Rough figures, taken from calculations and perturbed at random

| Crystal | Space group | Case | Method | Remark | Result |
|---|---|---|---|---|---|
| zinc-blende GaAs | - | first-neighbour pair formed by Sn at a site normally held by Ga and Sn substituting for Ga | approximate HSE06 | - | binding energy with the Fermi level at the conduction band's bottom -0.7 eV |
| garnet Y3Al5O12 | - | Mg_i with charge +2 | approximate r2SCAN | - | migration barrier (in all three dimensions) 1.32 eV |
| rutile SnO2 | P42/mnm | F on O's site next to Ga on Sn's site | approximate HSE06 | - | binding energy for F_O(+1) + Ga_Sn(-1) → F_O–Ga_Sn(0) 0.63 eV |
| α-Al2O3 | - | Ca_Al-Zn_Al complex | approximate HSE06 | the host may rearrange around Ca_Al–Zn_Al(+1) | E(+1/0) − E_VBM 0.68 eV |
| bulk 2H-MoS2 | - | complex of Re substituting for Mo and interstitial H | approximate HSE06 | - | transition level above valence band (+2/0) 0.46 eV |
| HfSiO4 | I41/amd | first-neighbour pair formed by Si at a site normally held by Hf and the Al_Si substitutional defect | approximate HSE06 | Al_Si–Si_Hf(+1) can rearrange into a lower defect; Al_Si–Si_Hf can rearrange into a lower defect; the host may rearrange around Al_Si–Si_Hf(+1) | pair binding energy (Al_Si(0) + Si_Hf(+1) → Al_Si–Si_Hf(+1)) 0.68 eV |
| wurtzite GaN | - | K interstitial carrying total charge +1 | approximate HSE06 | - | migration barrier (within the (0 0 1) plane) 0.53 eV |
| anatase TiO2 | - | Nb occupying one Ti site and the V_O defect on neighbouring sites | approximate HSE06 | - | stabilization energy of the pair in Nb_Ti(+1) + v_O(+2) → Nb_Ti–v_O(+3) -0.03 eV |
| wurtzite AlN | - | Be_Al-Ca_Al pair | approximate HSE06 | - | energy lowering upon pairing, Be_Al(-1) + Ca_Al(-1) → Be_Al–Ca_Al(-2) -0.44 eV |
| zinc-blende ZnTe | - | Cl on Te's site next to a vacancy of Zn | approximate HSE06 | - | binding energy (positive if they attract) (Cl_Te(+1) + v_Zn(-2) → Cl_Te–v_Zn(-1)) 0.86 eV |
| β-Si3N4 | - | diffusing P interstitials with charge +1 | approximate HSE06 | - | rate-limiting migration barrier (along [0 0 1]) 0.45 eV |
| HfZrO4 | Pc | migration of interstitial P, ordered ferroelectric, charge +5 | approximate r2SCAN | r2SCAN's barrier changed by -0.33 eV from the smaller supercell to the larger, so it may not be converged in the cell's size | migration energy (along [1 0 0]) 1.67 eV |
| HfO2 | - | Al_Hf-V_Hf pair, q = -5, monoclinic | approximate HSE06 | The guest and the vacancy have formal charges of one sign, so they may repel, and be kept together only by the definition | rate-limiting migration barrier (along [0 0 1]) 2.21 eV |
| germanium | - | complex of an Al_Ge substitution and substitutional In on the Ge sublattice | approximate HSE06 | - | complex binding energy with E_F at the valence band's top -0.42 eV |
| bixbyite In2O3 | - | Si on In's site next to Zn on In's site | approximate HSE06 | - | neutral-state association energy 2.18 eV |
| Pt | Fm-3m | vacancy-mediated Sn_Pt (V_Pt partner), fcc | approximate r2SCAN | - | migration barrier (in all three dimensions) 1.32 eV |